ML-r2SCAN gives Ca2Mg2Se3S (space group R3m) a mean lattice thermal conductivity with one isotope of each element at 300 K by the Boltzmann equation in r2SCAN of 5.1 W/(m K).

ML-r2SCAN+rVV10 gives BiLa₂Se₆Y (space group No. 3) (at 300 K) an isotopically pure lattice thermal conductivity of 1.16 W/(m K).

ML-r2SCAN+rVV10 gives SnAsSe (space group Pnna) (at 300 K) an isotopically pure lattice thermal conductivity of 2.51 W/(m K).

ML-r2SCAN gives AsBa₂NZn (space group No. 11) (at 300 K) an isotopically pure lattice thermal conductivity of 2.31 W/(m K).

ML-r2SCAN+rVV10 gives Mg₂SeTe (space group No. 156) (at 300 K) an isotopically pure lattice thermal conductivity of 12.0 W/(m K).

ML-r2SCAN+rVV10 predicts that RbTbCdO3 (space group Cmcm) (at 300 K) has an isotopically pure lattice thermal conductivity of 3.7 W/(m K).

ML-r2SCAN predicts that GeO₆RuSi (space group No. 102) (at 300 K) has an isotopically pure lattice thermal conductivity of 33 W/(m K).

ML-r2SCAN gives Cr₂GaNiS₇Ti (space group No. 2) (at 300 K) an isotopically pure lattice thermal conductivity of 4.9 W/(m K).

ML-r2SCAN gives Ge₃O₈Zn₂ (space group No. 31) (temperature: 300) a mean lattice thermal conductivity with one isotope of each element at 300 K by the Boltzmann equation in r2SCAN of 12.7 W/(m K).

ML-r2SCAN+U gives CCr₂Ge₃Ni₂O₁₂ (space group No. 2) (at 300 K) an isotopically pure lattice thermal conductivity of 12.8 W/(m K).

ML-r2SCAN predicts that PPtSb (space group No. 198) (at 300 K) has an isotopically pure lattice thermal conductivity of 29.4 W/(m K).

ML-r2SCAN+U predicts that CoCsO₄Pt (space group No. 74) (at 300 K) has an isotopically pure lattice thermal conductivity of 15.3 W/(m K).

ML-r2SCAN+rVV10 gives As₂Cs₄Hg (space group No. 166) (at 300 K) an isotopically pure lattice thermal conductivity of 0.57 W/(m K).

ML-r2SCAN+rVV10 gives BeCuGaSe₃ (space group No. 8) a mean lattice thermal conductivity with one isotope of each element at 300 K by the Boltzmann equation in r2SCAN of 11.6 W/(m K).

ML-r2SCAN predicts that BaFPZn (space group No. 129) has a mean lattice thermal conductivity with one isotope of each element at 300 K by the Boltzmann equation in r2SCAN of 5.0 W/(m K).

ML-r2SCAN+U predicts that AlCoO₆Te (space group No. 143) (at 300 K) has an isotopically pure lattice thermal conductivity of 26.5 W/(m K).